Estimates for ideal, clean interfaces

{"compound": "TiW(110) [bcc (110)] on a niobium(110) substrate", "method": "estimated r2SCAN+rVV10", "W_sep [J m-2]": 5.4}